Estimates, from a fitted model

Table. ML-estimated characteristic Debye temperature [K].
Pd2ScSi, 297
RuTm2O2 (space group I4/mmm), 342
Cu8GeTe6, 211
Lu2Li5, 198
Ru2O3, 533
ZnGdAgTe3, 175
EuGeIr, 204
Ni1.98V0.97Te0.315Al0.735, 301
Zr2Mn0.7Fe0.3, 273
PrPt1.5Zn0.5, 221
HfTbGe5, 329
F2, 157
Ba0.3K0.7NbO3, 478
Nb2DySi2C, 437
Re0.66Mo0.34, 369
InScC2, 407
Hf0.9Gd0.1O1.9434, 446
Ag8Sn0.51Si0.49Se6, 149
Mg8Lu2Pt, 268
Ga4Ba5Sb5 (space group P4nc), 188
Er4PtAu (space group F-43m), 183
LaCu0.97Sb1.96As0.04 (space group P4/nmm), 233
B4Ir7Te6, 227
NbZnS2 (space group P63/mmc), 329
CuC2Te3.8O0.2, 139
PrHg3, 137
Mo2.55Pt1.45 (space group Pm-3n), 361
PrNd0.79Bi1.93Cd0.05, 180
AlMn2C, 589
Be0.3Ca0.7Ni2P2, 448
La2Ni2Sn (space group P4/mbm), 224